Surrogate-model predictions

* F-43m BN(100) on Fm-3m CaS(100): estimated r2SCAN+rVV10 W_sep 0.81 J/m^2
* Fm-3m HfN(100) on P4/nmm BaHCl(001): estimated r2SCAN+rVV10 (remark: this method failed a lab check: work of separation) W_sep 0.72 J/m^2
* P42/mnm RuO2(110) on I4/mmm Pa(101): estimated r2SCAN+rVV10 W_sep 7.35 J/m^2
* rhombohedral MgPSe3 (0001) grown on orthorhombic PtF4 (110): estimated r2SCAN+rVV10 W_sep 0.31 J/m^2
* P-6m2 TaN(11-20) on Pbam Ti9Se2(010): estimated r2SCAN+rVV10 W_sep 3.11 J/m^2
* Rh(001) on YVO4(110) (zircon structure): estimated r2SCAN+rVV10 (remark: this method failed a lab check: a work of adhesion's change between two substrates) W_sep 1.32 J/m^2
* tetragonal TaP (001) grown on orthorhombic HfSi (001): estimated r2SCAN+rVV10 W_sep 4.08 J/m^2
* TiAl (101) bonded to TaN-ended ε-TaN-type TaN (11−21): estimated r2SCAN+rVV10 (remark: this method has passed no lab check, and failed one on pairs that react) W_sep 3.24 J/m^2
* cubic GaAs (110) grown on cubic Mg2Sn (110): estimated r2SCAN+rVV10 W_sep 0.77 J/m^2
* hexagonal Sc5Si3 (0001) grown on anti-ThCr2Si2-type Gd2BiO2 (101): estimated r2SCAN+rVV10 W_sep 2.27 J/m^2
* orthorhombic Sc2S3 (001) grown on tetragonal CdZnTe2 (112) [zincblende (110)]: estimated r2SCAN+rVV10 W_sep 0.42 J/m^2
* hexagonal Zr (10-10) grown on perovskite GdGaO3 (110): estimated r2SCAN+rVV10 (remark: this method failed a lab check: work of separation) W_sep 2.97 J/m^2
* cubic Co2MnSi (111) grown on rock-salt PaAs (100): estimated r2SCAN+rVV10 W_sep 3.6 J/m^2
* cubic MgAu (110) grown on TiSi2 (010) (Cmcm): estimated r2SCAN+rVV10 W_sep 2.09 J/m^2
* cubic SrF2 (110) grown on cubic MgRh2O4 (110): estimated r2SCAN+rVV10 W_sep 1.22 J/m^2
* P4/mmm TaRu(101) on P63/mmc Mo2GaC(10-12): estimated r2SCAN+rVV10 W_sep 4.49 J/m^2